Estimated by a model fitted to DFT

MoC(11-20)/ZrC(100) interface
functional: ML-r2SCAN+rVV10
work of separation: 2.6 J/m²

ScNi2(111)/GaS(0001) interface
functional: ML-r2SCAN+rVV10
remark: this method failed a lab check: work of separation
work of separation: 1.4 J/m²

CrO2(101)/CuGaSe2(101) interface
functional: ML-r2SCAN+rVV10
remark: this method failed a lab check: work of separation
work of separation: 0.9 J/m²

Fm-3m TaN(100) on F-43m YNiBi(110)
functional: ML-r2SCAN+rVV10
remark: this method failed a lab check: work of separation
work of separation: 1.8 J/m²

P4/mmm TaRu(110) on P63/mmc Na3As(10-10)
functional: ML-r2SCAN+rVV10
remark: this method failed a lab check: work of separation
work of separation: 1.5 J/m²

ErSb(100)/SrCuAs(10-12) interface
functional: ML-r2SCAN+rVV10
remark: this method failed a lab check: work of separation
work of separation: 1.1 J/m²

Ru(0001)/InP(111)A interface
functional: ML-r2SCAN+rVV10
remark: this method failed a lab check: work of separation
work of separation: 3.5 J/m²

NiGe(001)/AgI(100) interface
functional: ML-r2SCAN+rVV10
remark: this method failed a lab check: work of separation
work of separation: 0.6 J/m²

InGaP2(112) [zincblende (110)]/cubic CdS(110) interface
functional: ML-r2SCAN+rVV10
work of separation: 1.4 J/m²

ZrRh3(100)/CaCd2Sb2(0001) interface
functional: ML-r2SCAN+rVV10
remark: this method failed a lab check: work of separation
work of separation: 2.7 J/m²

HfGe2(021)/CuAl2(110) interface
functional: ML-r2SCAN+rVV10
work of separation: 1.9 J/m²

Mo3Ga(100)/TbZn(110) interface
functional: ML-r2SCAN+rVV10
work of separation: 3.4 J/m²

Pt3Sn(111) in contact with B-terminated ZrB2(0001)
functional: ML-r2SCAN+rVV10
remark: this method has passed no lab check, and failed one on pairs that react
work of separation: 3.7 J/m²

Ta4AlC3(0001)/IrSb3(110) interface
functional: ML-r2SCAN+rVV10
remark: this method failed a lab check: work of separation
work of separation: 3 J/m²

CoGe2(111)/Zn2V2O7(110) interface
functional: ML-r2SCAN+rVV10
remark: this method failed a lab check: work of separation
work of separation: 0.8 J/m²

P-6m2 NbN(10-12) on P63/mmc WB2(10-12)
functional: ML-r2SCAN+rVV10
work of separation: 3.7 J/m²

LiPd(0001)/GdScO3(110) interface
functional: ML-r2SCAN+rVV10
remark: this method failed a lab check: work of separation
work of separation: 1.5 J/m²

TaSb2(20-1)/B2O3(01-11) interface
functional: ML-r2SCAN+rVV10
remark: this method failed a lab check: work of separation
work of separation: 0.2 J/m²

ZrPtGe(101)/YPt3(111) interface
functional: ML-r2SCAN+rVV10
work of separation: 3.4 J/m²

VTc(110)/Bi2O3(10-1) interface
functional: ML-r2SCAN+rVV10
remark: this method failed a lab check: work of separation
work of separation: 1.5 J/m²

NiAl(110) in contact with Ti-terminated Ti5Si3(10−11)
functional: ML-r2SCAN+rVV10
remark: this method has passed no lab check, and failed one on pairs that react
work of separation: 3.2 J/m²

NdAlO3(11-20)/CaTiO3(001) interface
functional: ML-r2SCAN+rVV10
work of separation: 2.8 J/m²

I4/mmm ZrH2(101) on Pm-3m ThRh3(111)
functional: ML-r2SCAN+rVV10
work of separation: 2.9 J/m²

V3B4(112)/InTe(100) interface
functional: ML-r2SCAN+rVV10
work of separation: 1.5 J/m²

P63/mmc WSe2(0001) on P42/m La2Pd2O5(100)
functional: ML-r2SCAN+rVV10
work of separation: 0.4 J/m²

TiNiSn(110)/RuIn3(001) interface
functional: ML-r2SCAN+rVV10
work of separation: 2.3 J/m²

PdCu3(110)/Cr(110) interface
functional: ML-r2SCAN+rVV10
work of separation: 3.8 J/m²

Pb(111) on Nb2C(01−12) (anti-CdI2 structure)
functional: ML-r2SCAN+rVV10
remark: this method has passed no lab check, and failed one on pairs that react
work of separation: 2.1 J/m²

La2GeI2(0001)/MgH2(101) interface
functional: ML-r2SCAN+rVV10
work of separation: 0.2 J/m²

ScAuSn(100)/BaH2(001) interface
functional: ML-r2SCAN+rVV10
work of separation: 1.2 J/m²

Cmcm Zr3AlN(001) on Pnnm RuP2(010)
functional: ML-r2SCAN+rVV10
remark: this method failed a lab check: work of separation
work of separation: 2.9 J/m²

P4/mmm BaNb7O9(001) on Pm-3m TiRu(110)
functional: ML-r2SCAN+rVV10
work of separation: 2.2 J/m²